According to an ML model of a learned potential, germanium-arsenic-selenium-sulfur glass (16 at.% Ge, 16 at.% As, 45 at.% Se and 23 at.% S) has a volumetric mass density of 3.57 g/cm3.

According to an ML model of the study of adsorption in HSE06+D4 (starting from r²SCAN's structures), a (001)-oriented Y6Al6Zn5Co14Pd5 surface in P2/m, #10 has an adsorption energy E_ads of CO calculated using HSE06 with the D4 dispersion correction of -1.55 eV.